# Approximate values from a learned model (not simulated directly)

[ML-r2SCAN+rVV10 with HSE06 band edges] W(110) on GaPO₄(011̄2): n-type Schottky barrier height = 2.50 eV
[ML-r2SCAN+rVV10 with HSE06 band edges] Be(0001) on LaInO3(001) (orthorhombic perovskite structure): n-type Schottky barrier height = 0.98 eV
[ML-r2SCAN+rVV10 with HSE06 band edges] Pt(001) on CuAlO₂(011̄2): n-type Schottky barrier height = 2.23 eV
[ML-r2SCAN+rVV10 with HSE06 band edges] CuZn(110) on diamond-type C(111): n-type Schottky barrier height = 3.86 eV
[ML-r2SCAN+rVV10 with HSE06 band edges] Mg(0001) on CaO(001): n-type Schottky barrier height = 1.89 eV
[ML-r2SCAN+rVV10 with HSE06 band edges] Ba(110) on Y₂Si₂O₇(111): n-type Schottky barrier height = 1.15 eV
[ML-r2SCAN+rVV10 with HSE06 band edges] CoAl(110) on MgTiO₃(0001): n-type Schottky barrier height = 1.86 eV
[ML-r2SCAN+rVV10 with HSE06 band edges] V(110) on YOF(0001) (rhombohedral oxyfluoride structure): n-type Schottky barrier height = 2.23 eV
[ML-r2SCAN+rVV10 with HSE06 band edges] Co(0001) on KTaO₃(110): n-type Schottky barrier height = -0.26 eV
[ML-r2SCAN+rVV10 with HSE06 band edges] Tl(0001) on LaOBr(001): n-type Schottky barrier height = 1.00 eV
[ML-r2SCAN+rVV10 with HSE06 band edges] Bi(0001) on LaScO₃(001): n-type Schottky barrier height = 3.11 eV
[ML-r2SCAN+rVV10 with HSE06 band edges] Ba(110) on LaScO₃(100): n-type Schottky barrier height = 1.26 eV
[ML-r2SCAN+rVV10 with HSE06 band edges] Ir(111) on LaGaO₃(120): n-type Schottky barrier height = 2.86 eV
[ML-r2SCAN+rVV10 with HSE06 band edges] Ir(001) on BaWO4(101) (scheelite structure): n-type Schottky barrier height = 2.81 eV
[ML-r2SCAN+rVV10 with HSE06 band edges] Pd(001) on Li3PO4(010) (lithiophosphate structure): n-type Schottky barrier height = 4.72 eV
[ML-r2SCAN+rVV10 with HSE06 band edges] Os(0001) on 4H-type SiC(101̄0): n-type Schottky barrier height = 1.83 eV
[ML-r2SCAN+rVV10 with HSE06 band edges] Sn(100) on ZrSiO₄(100): n-type Schottky barrier height = 1.87 eV
[ML-r2SCAN+rVV10 with HSE06 band edges] Pt₃Sn(111) on BaF₂(110): n-type Schottky barrier height = 4.34 eV
[ML-r2SCAN+rVV10 with HSE06 band edges] In(101) on zinc blende-type SiC(110): n-type Schottky barrier height = 0.56 eV
[ML-r2SCAN+rVV10 with HSE06 band edges] Ce(001) on PbWO4(001) (scheelite structure): n-type Schottky barrier height = 0.87 eV
[ML-r2SCAN+rVV10 with HSE06 band edges] Zn(0001) on YOF(0001): n-type Schottky barrier height = 2.88 eV
[ML-r2SCAN+rVV10 with HSE06 band edges] Cu(111) on rutile-type SiO₂(110): n-type Schottky barrier height = 3.35 eV
[ML-r2SCAN+rVV10 with HSE06 band edges] W(110) on Na₂O(111): n-type Schottky barrier height = 2.50 eV
[ML-r2SCAN+rVV10 with HSE06 band edges] AgMg(110) on NaTaO3(010) (orthorhombic perovskite structure): n-type Schottky barrier height = 0.15 eV
[ML-r2SCAN+rVV10 with HSE06 band edges] Mg(0001) on NaTaO₃(010): n-type Schottky barrier height = 0.00 eV
[ML-r2SCAN+rVV10 with HSE06 band edges] Ag(001) on NaTaO₃(120): n-type Schottky barrier height = 0.04 eV
[ML-r2SCAN+rVV10 with HSE06 band edges] Al(111) on ZrSiO4(100) (zircon structure): n-type Schottky barrier height = 1.45 eV
[ML-r2SCAN+rVV10 with HSE06 band edges] Zr(0001) on LaAlO3(10−14) (rhombohedral perovskite structure): n-type Schottky barrier height = 0.94 eV
[ML-r2SCAN+rVV10 with HSE06 band edges] Ni(001) on Si₂N₂O(010): n-type Schottky barrier height = 4.17 eV
[ML-r2SCAN+rVV10 with HSE06 band edges] Cu₃Au(111) on corundum-type In₂O₃(011̄2): n-type Schottky barrier height = 0.06 eV
[ML-r2SCAN+rVV10 with HSE06 band edges] Co(0001) on LiGaO₂(100): n-type Schottky barrier height = 1.72 eV
[ML-r2SCAN+rVV10 with HSE06 band edges] Ir(111) on MoO₃(100): n-type Schottky barrier height = 0.37 eV